{"compound": "cubic Pt3NiLa2", "space_group": "Fd-3m, no. 227", "method": "ML-r2SCAN", "ΘCW [K]": 48}
{"compound": "monoclinic RhFePr2O6", "space_group": "C2/m, no. 12", "method": "ML-HSE06", "remark": "4f levels left out", "predicted smallest direct band-gap energy Eg,dir [eV]": 2.59}
{"compound": "Pt2Si(100) (I4/mmm) on top of InP(111)B (F-43m)", "method": "ML-r²SCAN+rVV10", "interface dipole potential step ΔV [eV]": 0.15}
{"compound": "trigonal Pt6SnHfCa", "space_group": "P3, no. 143", "method": "ML-r2SCAN", "interband imaginary permittivity ε″ at 1.25 eV": 29.7}